Ba2Al4Ge2IrO14 in Cm by ML-HSE06 => predicted electronic band gap 2.24 eV
NbW3 in Immm, one niobium and one tungsten atom with their lattice sites swapped, charge: 0 by ML-r2SCAN => energy required to interchange two atoms on nearby lattice sites 0.04 eV
NaLiP2O6 in P4_2/mnm by ML-r2SCAN => mean linear CTE at 300 K 19.8 ×10⁻⁶ K⁻¹
FrVF4·2H2O in C2/c by ML-r2SCAN+U (remark: without LO-TO splitting) => highest phonon wavenumber at q = 0 (without LO–TO splitting) 3356 cm^-1